Estimated by a model fitted to DFT

* cubic gallium(III) arsenide, lithium–oxygen complex (Liᵢ–O_As): ML-predicted HSE06 binding energy (positive if they attract) (O_As(+1) + Li_i(+1) → O_As–Li_i(+2)) -0.14 eV
* alpha-quartz silicon dioxide [P3₂21, #154], zirconium–niobium complex (Zr_Si–Nb_Si): ML-HSE06 binding energy (positive if they attract) (Fermi level at the valence band's top) 0.13 eV